# ML estimates for materials that may not exist

We ran ML-r2SCAN and r2SCAN+rVV10 on monoclinic TiBaPS5 (space group P2) and found that its static dielectric constant is 10.3.

We ran ML-r2SCAN+rVV10 on the YCuS2(100) [Pnma]/ZrO2(111) [P21/c] interface (remark: this method failed a lab check) and found that its work of separation is 0.96 J/m².

When trigonal Ti2Rb2C9S4 (space group P-3m1) is calculated with ML-DFT (r2SCAN), the mean linear thermal expansion at 300 K is 12.9 ppm/K.

When orthorhombic AlTi2Ge3 (space group Pmmn) is calculated with ML-DFT (r2SCAN), the estimated band gap is 0.00 eV.

When the (201) tetragonal N2Be2V surface (space group P4/mbm) is calculated with an ML model of the study of adsorption in HSE06 (starting from r2SCAN's structures), the adsorption energy of OH by HSE06 is -1.34 eV.

We ran ML-r2SCAN+rVV10 on a-Ba0.33Zr0.33B0.29Zn0.05O1.475 (remark: a learned potential made the glass) and found that its formation energy is -3.19 eV/atom.

When the (211) tetragonal Zr2VGe surface (space group P42/n) is calculated with ML-DFT (r2SCAN), the work function is 3.76 eV.

We ran ML-r2SCAN+rVV10 on the ErMg(111) [Pm-3m]/Ti6O(10-10) [P-31c] interface (remark: this method failed a lab check) and found that its work of separation is 2.94 J/m².